These calculated values have been blurred a little, so none is exact

At the approximate HSE06 hybrid DFT level, a pair made of the C vacancy and a F-for-C substitution in 4H-SiC shows a complex binding energy (neutral defects, positive means attraction) of 2.47 eV.
According to approximate HSE06 hybrid DFT, Zn on Ga's site next to interstitial H in beta-Ga2O3 (C2/m) has a (0/+1) level relative to the valence band maximum of 1.16 eV.
According to approximate r2SCAN meta-GGA, Br interstitial migration in GeO₂ (P3₁21) (α-quartz, singly positive) has a migration energy barrier along the [0 0 1] direction of 0.84 eV.
According to approximate HSE06 hybrid DFT, a pair made of Li at an interstitial site and a C-for-Si substitution in quartz (SiO₂) (P3₂21) (remark: C_Si–Li_i can rearrange into a lower defect) has a (−1/0) level relative to the valence band maximum of 5.76 eV.
According to approximate HSE06 hybrid DFT, Pd interstitial migration in Al₂O₃ (C2/m) (θ-phase, net charge 0) has a migration energy barrier along the [0 1 0] direction of 0.11 eV.
According to approximate HSE06 hybrid DFT, Ge on Si's site next to P on Si's site in diamond cubic Si (Fd-3m) has a complex binding energy ((Ge_Si-P_Si)[+1] formed from Ge_Si[0] + P_Si[+1], positive means attraction) of 0.41 eV.
At the approximate HSE06 hybrid DFT level, a pair made of a Re-for-W substitution and an O-for-S substitution in 2H-WS₂ (remark: at or just beyond a band edge in HSE06) shows a (−1/0) level relative to the valence band maximum of 1.48 eV.
According to approximate HSE06 hybrid DFT, diffusion of La-site Fe via La vacancies in La₂O₃ (P-3m1) (hexagonal, triply negative, unpaired electrons: 5) has a migration energy barrier Em parallel to the (0 0 1) plane of 1.75 eV.
According to approximate r2SCAN meta-GGA, Zr interstitial migration in InGaZnO₄ (P2/m) (ordered crystalline, net charge +4) (remark: In r2SCAN a form with the displaced host atom further from the guest, or the host further rearranged, lies up to 0.9 eV below the lowest compact form) has a migration energy barrier along the [0 1 0] direction of 0.99 eV.
According to approximate HSE06 hybrid DFT, an oxygen–hafnium divacancy in ferroelectric orthorhombic HfO₂ has a (−3/−2) level relative to the valence band maximum of 5.51 eV.
According to approximate HSE06 hybrid DFT, N on Se's site next to Ta on W's site in 2H-WSe2 (P63/mmc) has a complex binding energy ((N_Se-Ta_W)[−2] formed from N_Se[−1] + Ta_W[−1], positive means attraction) of -0.88 eV.
At the approximate HSE06 hybrid DFT level, an oxygen divacancy in ordered Hf₀.₅Zr₀.₅O₂ (Pc) (ordered alloy structure) shows a (−4/−2) level relative to the valence band maximum of 4.59 eV.
At the approximate HSE06 hybrid DFT level, N on O's site next to interstitial Li in wurtzite ZnO (P63mc) (remark: N_O–Li_i(+4) may not be converged) shows a (+1/+4) level relative to the valence band maximum of 0.04 eV.
At the approximate HSE06 hybrid DFT level, a pair made of the O vacancy and an Al-for-Zr substitution in monoclinic ZrO₂ shows a complex binding energy (EF at midgap, positive means attraction) of 1.04 eV.
At the approximate HSE06 hybrid DFT level, Ge on Al's site next to a vacancy of Al in wurtzite AlN (P63mc) (remark: v_Al can rearrange into a lower defect) shows a complex binding energy (EF at the CBM, positive means attraction) of 0.11 eV.
According to approximate HSE06 hybrid DFT, a pair made of a Sb-for-Si substitution and a P-for-Si substitution in zinc-blende Si₀.₅Ge₀.₅ (ordered alloy structure) (remark: P_Si(+1) can rearrange into a lower defect) has a complex binding energy ((P_Si-Sb_Si)[+2] formed from P_Si[+1] + Sb_Si[+1], positive means attraction) of -0.39 eV.
According to approximate HSE06 hybrid DFT, Hf on Si's site next to a vacancy of Si in beta-Si3N4 (P63/m) (remark: Hf_Si–v_Si(0) can rearrange into a lower defect; the host may rearrange around Hf_Si–v_Si(0); the host may rearrange around Hf_Si–v_Si(-1); Hf_Si–v_Si can rearrange into a lower defect) has a (−1/0) level relative to the valence band maximum of 1.73 eV.
At the approximate HSE06 hybrid DFT level, H at an interstitial site in diamond-cubic Ge (Fd-3m) shows a (−1/+1) level relative to the valence band maximum of 0.34 eV.
At the approximate HSE06 hybrid DFT level, an oxygen divacancy in rhombohedral LaAlO₃ (R-3c) shows a (+1/+2) level relative to the valence band maximum of 3.7 eV.
At the approximate HSE06 hybrid DFT level, a pair made of a Zn-for-Ga substitution and a Sn-for-Ga substitution in wurtzite GaN (P6₃mc) shows a complex binding energy (EF at the VBM, positive means attraction) of 0.46 eV.
According to approximate r2SCAN meta-GGA, diffusion of W-site Ti via W vacancies in W (Im-3m) (bcc) has a migration energy (Em) for three-dimensional transport of 2.65 eV.
At the approximate HSE06 hybrid DFT level, a pair made of H at an interstitial site and the Al vacancy in zinc-blende AlAs (remark: v_Al–H_i can rearrange into a lower defect) shows a (−2/−1) level relative to the valence band maximum of 1.02 eV.
At the approximate HSE06 hybrid DFT level, a pair made of the As vacancy and a N-for-As substitution in cubic GaAs (remark: N_As–v_As can rearrange into a lower defect) shows a (−1/+1) level relative to the valence band maximum of 0.34 eV.
At the approximate r2SCAN meta-GGA level, Be interstitial migration in In₂O₃ (Ia-3) (bixbyite, doubly positive) shows a migration energy (Em) for three-dimensional transport of 1.75 eV.
According to approximate HSE06 hybrid DFT, a pair made of the Ti vacancy and a Nb-for-Ti substitution in tetragonal SrTiO₃ (I4/mcm) (remark: sensitive to the host's soft mode; the perfect host can distort, which the reference lacks; the host may rearrange around Nb_Ti–v_Ti(0); Nb_Ti–v_Ti can rearrange into a lower defect; the host may rearrange around v_Ti(0); v_Ti can rearrange into a lower defect) has a complex binding energy (neutral defects, positive means attraction) of 2.22 eV.
According to approximate HSE06 hybrid DFT, a pair made of a substitutional Sn impurity and a substitutional S impurity in diamond (C) (remark: S_C–Sn_C(-1) has rearranged away from the named sites; the host may rearrange around S_C–Sn_C(-1); S_C–Sn_C(-1) may not be converged; S_C–Sn_C(-2) has rearranged away from the named sites; the host may rearrange around S_C–Sn_C(-2); S_C–Sn_C(-2) may not be converged) has a (−2/−1) level relative to the valence band maximum of 5.69 eV.
According to approximate HSE06 hybrid DFT, an oxygen divacancy in anatase (TiO₂) (remark: the host may rearrange around v_O–v_O(+3); at or just beyond a band edge in HSE06) has a (+3/+4) level relative to the valence band maximum of 3.88 eV.
According to approximate HSE06 hybrid DFT, a pair made of a Ga-for-Mg substitution and a Ga-for-Mg substitution in rock-salt MgO has a complex binding energy ((Ga_Mg-Ga_Mg)[+2] formed from Ga_Mg[+1] + Ga_Mg[+1], positive means attraction) of -0.28 eV.
At the approximate HSE06 hybrid DFT level, a Ca-for-Sn substitution in tetragonal rutile SnO₂ shows a (0/+1) level relative to the valence band maximum of 0.27 eV.
According to approximate HSE06 hybrid DFT, a pair made of the S vacancy and a Cl-for-S substitution in molybdenite (MoS₂) (P6₃/mmc) has a (−1/0) level relative to the valence band maximum of 0.76 eV.
At the approximate HSE06 hybrid DFT level, a pair made of the Ga vacancy and a Si-for-Ga substitution in zinc-blende GaP (F-43m) (remark: Si_Ga–v_Ga can rearrange into a lower defect) shows a (−1/0) level relative to the valence band maximum of 0.93 eV.
According to approximate r2SCAN meta-GGA, In interstitial migration in GaSb (F-43m) (zinc-blende, singly positive) has a migration energy (Em) for three-dimensional transport of 1.37 eV.